Machine-learning estimates for real and hypothetical materials (not first-principles results):

[an ML model of a learned potential] amorphous Si54Y24Mg22 oxide: specific mass = 3.21 g cm⁻³
[ML-r²SCAN+rVV10 with HSE06 band edges] P6₃/mmc CuAlO₂(10-10)/Pm-3m PbTiO₃(110) interface: VBO (film relative to the substrate) = 1.21 eV
[ML-GGA-PBEsol] CdLa₂Pd₃ (Pnma, orthorhombic): shear modulus G = 22.5 GPa
[ML-r²SCAN+rVV10] amorphous hafnium yttrium zirconium oxide (Hf₀.₅₅Y₀.₃₂Zr₀.₁₃O₁.₈₄) (remark: a learned potential made the glass): gravimetric density = 7.65 g cm⁻³
[ML-HSE06 with spin–orbit coupling] CdSSe (Se fraction 0.4375)/Al₀.₇₅Ga₀.₂₅As₀.₆₂₅P₀.₃₇₅ heterojunction (substrate: InP(001)) (remark: this method failed a lab check): VBO (first layer relative to the second layer) = -0.79 eV
[ML-r²SCAN+rVV10] Rh(001)/YAlO₃(100) (remark: this method failed a lab check): separation work = 1.73 J m⁻²
[ML-r²SCAN+rVV10] Sr2Zr6Sb2Se9O10 (Cmcm): m_h* = 0.81 m_e
[ML-r²SCAN on a learned potential's paths] Zr6Nb2Sn5O25 (C2/c), Sn migration by the vacancy mechanism, charge: 2, path: the easiest: migration energy barrier = 2.09 eV
[ML-r²SCAN+rVV10 with HSE06 band edges] Ta(110)/ML GeS contact (remark: this method failed a lab check): electron injection barrier = 1.22 eV
[ML-r²SCAN+rVV10] F-43m BeTe(110)/R-3m MgCN₂(01-12) interface (remark: this method failed a lab check): ideal work of separation (W_sep) = 0.50 J m⁻²
[ML-r²SCAN+rVV10 with HSE06 band edges] C2/m Zn2V2O7(021) on F-43m SiC(100), fit 4: VBO (film relative to the substrate) = -1.56 eV
[ML-r²SCANh] orthorhombic perovskite cadmium titanate (Pnma, orthorhombic) (remark: without LO-TO splitting): highest-frequency Γ mode without LO–TO splitting = 792 cm⁻¹
[ML-r²SCAN+rVV10] MnNa₂S₃ (C2/m, monoclinic) (remark: without LO-TO splitting): highest-frequency Γ mode without LO–TO splitting = 340 cm⁻¹
[ML-r²SCAN+rVV10] R-3c Al₆Ge₅(10-11)/Fm-3m Rb₂Te(111) interface (remark: this method failed a lab check): ideal work of separation (W_sep) = 0.61 J m⁻²
[ML-r²SCAN] amorphous Te56Fe37Ti7 oxide (remark: a learned potential made the glass): ε_s = 19.3
[ML-r²SCAN] Y3Zr2Sb3 (P63/mcm), (10-10) surface: surface energy = 1.09 J m⁻²
[ML-r²SCAN+rVV10] bilayer GeSe2 (remark: this method failed a lab check): work of adhesion (W_ad) = 0.262 J m⁻²
[ML-r²SCAN+rVV10 with HSE06 band edges] Fm-3m Mg₂Sn(111)/R-3m CdCN₂(01-12) interface: VBO (film relative to the substrate) = 2.34 eV
[ML-r²SCAN+rVV10] P-3m1 NiTe₂(0001)/Fm-3m TiN(100) interface (remark: this method failed a lab check): ideal work of separation (W_sep) = 0.93 J m⁻²
[ML-r²SCAN+rVV10] amorphous bismuth germanium barium strontium oxide (Bi₀.₆₅Ge₀.₁₄Ba₀.₁₁Sr₀.₁O₁.₄₆₅) (remark: a learned potential made the glass): gravimetric density = 7.13 g cm⁻³
[ML-r²SCAN+rVV10] Os(0001)/ML ZrSe₂ contact: work of separation without relaxation = 1.47 J m⁻²
[ML-r²SCAN] Ba₂CaPd₉ (R-3m, rhombohedral), (10-11) facet: WF = 2.73 eV
[ML-r²SCAN] CuMnPd₁₄ (P4/mmm, tetragonal), (001) facet: WF = 4.90 eV
[ML-HSE] Al₂AsP (I-42d, tetragonal), N_Al (remark: further charges may be stable): (0/+) defect level above the top of the valence band = 0.76 eV